Predictions of a model fitted to DFT.

Within ML-HSE06+SOC, the InGaAs (In fraction 0.0625)/AlAsSb (Sb fraction 0.5) heterojunction, pseudomorphic on GaAs(001) (remark: this method failed a lab check) is found to have a valence band offset of the first layer with respect to the second layer of -0.20 eV.

K2Ba2O3 in I213 was studied in ML-DFT (r2SCAN), where its effective mass of electrons equals 0.50 m₀.

amorphous As46Te44Se10 was studied in ML-r2SCAN+rVV10 (remark: a learned potential made the glass), where its energy of formation ΔEf equals 0.10 eV atom⁻¹.

Within ML-r2SCAN+rVV10 with HSE06 band edges, Rh (111)/monolayer Bi2Se3 (remark: this method failed a lab check) is found to have a barrier height ΦBn of -0.66 eV.

Within ML-DFT (r2SCAN), the potassium lanthanum magnesium selenide KLaMg4Se6 in No. 1 (temperature: 300) is found to have a direction-averaged phonon thermal conductivity of the isotopically pure crystal at 300 K from the Boltzmann transport equation with r2SCAN of 1.15 W m⁻¹ K⁻¹.

the interface between RuAl (110) and WO3 (−101) was studied in ML-r2SCAN+rVV10 with HSE06 band edges, where its barrier height ΦBn equals -0.04 eV.

Cu12MoIr3Pt3 in Pmm2 was studied in ML-DFT (r2SCAN), where its modulus of rigidity (G) equals 77 GPa.

Within ML-DFT (r2SCAN), the (015) surface of Sr2Ni3P3 in Immm is found to have a surface energy of 0.85 J/m2.